Approximate values from a learned model for materials that may not exist (not first-principles results)

Calculations on Na₂CuMnCl₈ (space group P2₁) with ML-r2SCAN+U yield a hole effective mass mp* of 5.1 m_e.
Calculations on Rb₂Ge₃Se₄ (space group Fddd) with ML-r²SCAN yield a hole effective mass mp* of 1.67 m_e.
With ML-r2SCAN+rVV10, we obtain for KAlGe₃As₄ (space group Pnma) a hole effective mass mp* of 0.70 m_e.
Calculations on CsAu₂As (space group Cmcm) with ML-r2SCAN+rVV10 yield a hole effective mass mp* of 0.63 m_e.
Calculations on NdCrCu₂SeO₈ (space group I4₁22) with ML-r2SCAN+U yield a hole effective mass mp* of 9.2 m_e.
Calculations on Fr₃ZnH₅ (space group I4/mcm) with ML-r²SCAN yield a hole effective mass mp* of 0.76 m_e.
With ML-r2SCAN+rVV10, we obtain for MgSb12Te3Se4I24 (space group P21) a hole effective mass mp* of 2.25 m_e.
With ML-r²SCAN, we obtain for AlGa3Si2Ge2As4O24 (space group P-1) a hole effective mass mp* of 4.2 m_e.
Calculations on BiTeS4 (space group P1) with ML-r2SCAN+rVV10 yield a hole effective mass mp* of 1.10 m_e.
Calculations on Ba3C4S4O14F15 (space group C2/c) with ML-r2SCAN+rVV10 yield a hole effective mass mp* of 26.1 m_e.
With ML-r²SCAN, we obtain for LaAs₃O₉ (space group C222₁) a hole effective mass mp* of 4.0 m_e.
Calculations on BaHg₂P₂ (space group P3̄m1) with ML-r2SCAN+rVV10, without spin-orbit coupling, averaged at 300 K, over all directions yield an average effective mass of holes of 0.294 m_e.
With ML-r2SCAN+rVV10, we obtain for AgAuSe (space group Cc) a hole effective mass mp* of 0.75 m_e.
Calculations on CaLu₅Sc₅SiO₁₈ (space group Pc) with ML-r²SCAN yield a hole effective mass mp* of 5.1 m_e.
Calculations on Ba₇H₁₁ClN₂OMo (space group C2) with ML-r2SCAN+rVV10 yield a hole effective mass mp* of 5.1 m_e.
With ML-r2SCAN+U, we obtain for Ac₆PuO₁₂ (space group R3̄) a hole effective mass mp* of 12.2 m_e.